{"formula": "GeRh8", "sg": "I4/mmm, no. 139", "xc": "ML-r²SCAN", "estimated fundamental gap including spin–orbit effects [eV]": 0.00}